ML estimates for materials that may not exist (not first-principles results)

Task: estimate the ML-GGA-PBEsol result for orthorhombic N2Au3Al3 (110) in Immm, no. 71.
Answer: surface energy per unit area 1.00 J/m²

Task: estimate the ML-r²SCAN result for monoclinic Ru2Pd3Sb5 in P21/m, no. 11.
Answer: formation energy -0.34 eV atom⁻¹

Q: What does ML-r²SCAN+rVV10 give for hexagonal Cs2RuO3 in P-62c, no. 190?
A: The conduction-band effective mass is 20.6 mₑ.

Task: estimate the ML-r²SCAN and r²SCAN+rVV10 result for monoclinic FrCuAu2S2 in C2/m, no. 12.
Answer: electronic dielectric constant 5.49

Task: estimate the ML-HSE result for C18H16N2 in P-1.
Answer: estimated band-gap energy 3.22 eV

Task: estimate the ML-r²SCAN+D4 result for monoclinic SbAsO3 (010) in P21/c, no. 14.
Answer: ionization potential 5.97 eV

Task: estimate the ML-HSE06+D3 result for cubic Ag7PS6 in P213, no. 198.
Answer: formation energy -0.22 eV atom⁻¹

Q: What does ML-r²SCAN with HSE06 band edges give for C on P's site in MgSnP14 in Pnma (in the growth that favours it most) (remark: further charges may be stable)?
A: The formation energy ΔEf with the Fermi level at the center of the bandgap is 1.81 eV.